Predictions of a model fitted to DFT for possibly hypothetical materials (not first-principles results).

[ML-DFT (r2SCAN)] NiRhPdSn (space group I-4m2), (001) surface: surface energy = 1.77 J/m²
[ML-DFT (r2SCAN)] rocksaline MoMgN2, (10-13) face: surface energy = 2.92 J/m²
[ML-DFT (r2SCAN)] In3BiSn2S8 (space group C2/m), (001) face: surface energy = 0.19 J/m²
[ML-DFT (r2SCAN)] AlTi3B4N2 (space group P63/mmc), (10-10) face: surface energy = 2.50 J/m²